Calculated results with some random noise added

{"formula": "o-hafnium dioxide", "sg": "Pca2_1", "case": "Ta dopant on a Hf site", "xc": "approximate HSE06", "remark": "some electrons of Ta_Hf(-3) may be the host's own; some electrons of Ta_Hf(-4) may be the host's own", "(4-/3-) CTL above the VBM [eV]": 5.99}
{"formula": "wurtzite aluminum nitride", "case": "complex of a Li dopant on an Al site and a Ga dopant on an Al site", "xc": "approximate HSE06", "(0/+) CTL above the VBM [eV]": 0.69}
{"formula": "monoclinic zirconium oxide", "sg": "P2_1/c", "case": "complex of a La dopant on a Zr site and a La dopant on a Zr site", "xc": "approximate HSE06", "remark": "the host may rearrange around La_Zr–La_Zr(0)", "(2-/0) CTL above the VBM [eV]": 1.6}
{"formula": "4H-silicon carbide", "case": "complex of a C self-interstitial and a C self-interstitial", "xc": "approximate HSE06", "(0/+) CTL above the VBM [eV]": 0.99}
{"formula": "diamond cubic silicon", "case": "complex of an interstitial Fe atom and a substitutional Au impurity", "xc": "approximate HSE06", "Eb (> 0 is attractive) for (Au_{Si}-Fe_{i})[+] from Au_{Si}[0] + Fe_{i}[+] [eV]": 0.9}